Estimates for ideal, clean interfaces

ML-estimated r2SCAN+rVV10 gives 4H SiC (10-10)/trigonal MgBe2N2 (0001) a work of separation of 2.8 J/m². ML-estimated r2SCAN+rVV10 gives Fd-3m HfMo2(111) on Fd-3m Si(110) (remark: this method failed a lab check: work of separation) a work of separation of 4.3 J/m². ML-estimated r2SCAN+rVV10 predicts that hexagonal ZrTe (10-10)/rhombohedral Pd20Te7 (01-12) has a work of separation of 1.1 J/m². ML-estimated r2SCAN+rVV10 gives tetragonal Ti3Ge (110)/cubic NaBr (110) (remark: this method failed a lab check: work of separation) a work of separation of 0.6 J/m². ML-estimated r2SCAN+rVV10 gives tetragonal CrO2 (110)/cubic Pb (111) a work of separation of 1.1 J/m². ML-estimated r2SCAN+rVV10 gives W (110) [Im-3m]/cubic TiIr3 (110) a work of separation of 5.8 J/m². ML-estimated r2SCAN+rVV10 predicts that hexagonal CuS (0001)/trigonal MgBr2 (0001) (remark: this method failed a lab check: work of separation) has a work of separation of 0.3 J/m². ML-estimated r2SCAN+rVV10 predicts that monoclinic ZrSe3 (001)/cubic Cs2ZrCl6 (110) has a work of separation of 0.2 J/m². ML-estimated r2SCAN+rVV10 gives LaPO4 (010) with an Ag (111) overlayer (remark: this method failed a lab check: a work of adhesion's change between two substrates) a work of separation of 0.5 J/m². ML-estimated r2SCAN+rVV10 predicts that cubic Cu (100)/TaN (11-20) [P-62m] has a work of separation of 2.3 J/m². ML-estimated r2SCAN+rVV10 gives cubic LaPt2 (111)/cubic RuAl (111) a work of separation of 3.8 J/m². ML-estimated r2SCAN+rVV10 gives rhombohedral BaSiF6 (10-10)/cubic Sc4C3 (100) a work of separation of 1.1 J/m². ML-estimated r2SCAN+rVV10 predicts that cubic Cr3Si (110)/hexagonal NbAu2 (10-11) has a work of separation of 4.4 J/m². ML-estimated r2SCAN+rVV10 gives monoclinic NbTe2 (20-1)/monoclinic TaS3 (10-1) a work of separation of 0.3 J/m². ML-estimated r2SCAN+rVV10 gives hexagonal Nb2AlC (10-10)/hexagonal Sc2O2S (0001) (remark: this method failed a lab check: work of separation) a work of separation of 1.1 J/m². ML-estimated r2SCAN+rVV10 predicts that P63/mmc Tl(10-10) on Amm2 KNbO3(010) (remark: this method failed a lab check: work of separation) has a work of separation of 0.5 J/m².